Estimated by a model fitted to DFT

ML-estimated HSE06 run on silicon, defect pair of oxygen on a lattice site and a sodium interstitial defect finished: pair binding energy (positive if bound) for O_Si′ + Na_i^{•} ⇌ (O_Si-Na_i)^{×} = 1.33 eV
surrogate HSE06 run on corundum (aluminum oxide), defect pair of a beryllium dopant on an aluminum site and a carbon dopant on an aluminum site finished: pair binding energy (positive if bound) for Be_Al′ + C_Al′ ⇌ (Be_Al-C_Al)′′ = 0.24 eV
ML-estimated HSE06 run on gallium(III) nitride, defect pair of a carbon dopant on a gallium site and a tantalum dopant on a gallium site finished: pair binding energy (positive if bound) for C_Ga^{•} + Ta_Ga^{×} ⇌ (C_Ga-Ta_Ga)^{•} = 0.94 eV
estimated HSE06 run on hafnia [#29], defect pair of a phosphorus dopant on an oxygen site and a scandium dopant on a hafnium site finished: pair binding energy (positive if bound) for Fermi level at the host's own trapped hole's level = 1.39 eV
ML-estimated HSE06 run on β-silicon carbide, defect pair of antisite carbon on the silicon sublattice and a chromium interstitial defect finished: pair binding energy (positive if bound) for C_Si^{×} + Cr_i^{×} ⇌ (C_Si-Cr_i)^{×} = 1.75 eV
surrogate HSE06 run on indium(III) phosphide, defect pair of an arsenic dopant on a phosphorus site and a sulfur dopant on a phosphorus site finished: pair binding energy (positive if bound) for As_P^{×} + S_P^{•} ⇌ (As_P-S_P)^{•} = -0.03 eV
ML-HSE06 run on beta-gallium(III) oxide, defect pair of a beryllium dopant on a gallium site and a phosphorus dopant on a gallium site finished: pair binding energy (positive if bound) for neutral pair from neutral constituents = 2.96 eV
ML-HSE06 run on monoclinic zirconium dioxide [#14], defect pair of a niobium dopant on a zirconium site and a manganese interstitial defect finished: pair binding energy (positive if bound) for Nb_Zr^{×} + Mn_i^{×} ⇌ (Nb_Zr-Mn_i)^{×} = 0.39 eV